Surrogate-model predictions

o-HfO2 in Pca21, N on O's site next to Na on Hf's site
functional: ML-estimated HSE06
remark: shallow levels aren't counted
thermodynamic charge transition level (+1/0) from the valence band: 1.98 eV